Machine-learning estimates, not calculations

The N_O substitutional defect adjacent to one O atom in an interstitial position in zircon-type ZrSiO4 was studied in ML-predicted HSE06 (remark: shallow levels aren't counted), where its +3/+1 level, VBM-referenced equals 1.81 eV.
Within surrogate HSE06, P_int^+1 in SiC (space group P63mc) (4H) is found to have a long-range migration barrier of 1.49 eV.
An interstitial F atom as a nearest neighbour of substitutional Al on the Ga site in β-Ga2O3 (space group C2/m) was studied in ML-predicted HSE06, where its binding energy (positive if they attract) (between neutral defects) equals 0.12 eV.
P at a site normally held by O directly beside As on the O sublattice in wurtzite BeO was studied in estimated HSE06, where its pair binding energy (As_O(-1) + P_O(-1) → As_O–P_O(-2)) equals -0.06 eV.
A nearest-neighbor pair of a V_Te vacancy and Br at a Te site in zinc-blende CdTe (space group F-43m) was studied in ML-predicted HSE06, where its binding energy of the +3 complex equals -0.38 eV.
One Sn atom in place of a host Si atom directly beside Zn occupying one Si site in beta-Si3N4 was studied in surrogate HSE06, where its binding energy evaluated at the conduction band's bottom equals -1.47 eV.
Within ML-HSE06, a vacancy of O next to interstitial Cu in MgO (space group Fm-3m) is found to have an energy gain upon v_O(+2) + Cu_i(+1) → v_O–Cu_i(+3) of -0.24 eV.
A complex of interstitial Cu and substitutional Na on the Hf site at nearest-neighbour separation in baddeleyite-type HfO2 was studied in surrogate HSE06 (remark: shallow levels aren't counted), where its ε(-2/-4) − E_V equals 5.53 eV.
The F_O-Na_i pair in monoclinic ZrO2 was studied in ML-predicted HSE06, where its binding energy with the Fermi level at mid-gap equals -0.13 eV.
N substituting for As adjacent to one N atom in an interstitial position in zinc-blende BAs was studied in ML-predicted HSE06 (remark: shallow levels aren't counted), where its thermodynamic charge transition level (0/-1) from the valence band equals 0.59 eV.
Within ML-estimated r2SCAN, the 0 state of Au in interstitial configuration in BN (hexagonal) is found to have a long-range migration barrier of 0.27 eV.
The nearest-neighbour configuration of the Li-on-Si substitution and B occupying one Si site in alpha-quartz SiO2 (space group P3221) was studied in surrogate HSE06 (remark: shallow levels aren't counted), where its ε(+1/0) − E_V equals 1.17 eV.
The first-neighbour pair formed by the In-on-Cu substitution and an interstitial Na atom in cuprite Cu2O was studied in estimated HSE06, where its binding energy (positive if they attract) (In_Cu(0) + Na_i(+1) → In_Cu–Na_i(+1)) equals 0.04 eV.
Within surrogate HSE06, P substituting for Al and a single Cl interstitial on neighbouring sites in wurtzite AlN (remark: shallow levels aren't counted) is found to have a +3/+2 thermodynamic level (from VBM) of 1.68 eV.
Interstitial Mo diffusion in CaF2 (space group Fm-3m) (fluorite-type, charge +3) was studied in ML-estimated r2SCAN, where its kinetic barrier to long-range diffusion equals 2.57 eV.
A nearest-neighbor pair of a Zn_Al substitution and substitutional tin on the aluminum sublattice in θ-Al2O3 was studied in ML-predicted HSE06 (remark: shallow levels aren't counted), where its +1/0 charge-state transition energy above the VBM equals 0.45 eV.